Surrogate-model predictions

formula, functional, remark, work of separation [J/m²]
cubic ScSe(100) deposited on cubic CoSi2(110), surrogate r2SCAN+rVV10, -, 2.1
rhombohedral LaCuO3(01-12) deposited on cubic ZnTe(100), surrogate r2SCAN+rVV10, this method failed a lab check: work of separation, 1.5
P-62m Pd2Ge(10-10) on Im-3m Mo(110), surrogate r2SCAN+rVV10, -, 4.1
cubic SrO(100) deposited on rhombohedral BaSnF6(10-10), surrogate r2SCAN+rVV10, -, 0.5
tetragonal RuO2(101) deposited on cubic LaZn(110), surrogate r2SCAN+rVV10, -, 3.2
Pm-3m RuAl(110) on C2/m Nb2Se(001), surrogate r2SCAN+rVV10, -, 2.1
P-6m2 ZrTe(11-20) on P63/mmc Zr2InN(0001), surrogate r2SCAN+rVV10, -, 2.5
I41md NbP(001) on Fm-3m BaSe(100), surrogate r2SCAN+rVV10, this method failed a lab check: work of separation, 1.4
tetragonal RuO2(101) deposited on cubic NiAl(111), surrogate r2SCAN+rVV10, -, 3.4
R-3m MoB2(10-11) on I-4 Ni3P(110), surrogate r2SCAN+rVV10, -, 3.7
cubic Ac(110) deposited on tetragonal CuAu(110), surrogate r2SCAN+rVV10, -, 2.7
cubic Nb3Ge(110) deposited on TiO2(101) (I4_1/amd), surrogate r2SCAN+rVV10, this method failed a lab check: work of separation, 2.4
hexagonal NbN(10-11) deposited on monoclinic BiS2(110), surrogate r2SCAN+rVV10, this method failed a lab check: work of separation, 3.5
tetragonal GdVO4(110) deposited on cubic BeSe(100), surrogate r2SCAN+rVV10, -, 1
cubic LaMg(111) deposited on trigonal MgI2(0001), surrogate r2SCAN+rVV10, this method failed a lab check: work of separation, 0.4
R-3m Bi2Te2Se(0001) on R-3m RbSmS2(0001), surrogate r2SCAN+rVV10, -, 0.2